Approximate values from a learned model for known or invented materials:

At the ML-r2SCAN+rVV10 level, a (10-11)-oriented arsenic surface (space group R-3m) shows a surface energy of 0.47 J/m².
At the ML-r2SCAN+rVV10 level, a (100)-oriented NaTl3Cl4 surface (space group Im-3m) shows a surface energy of 0.26 J/m².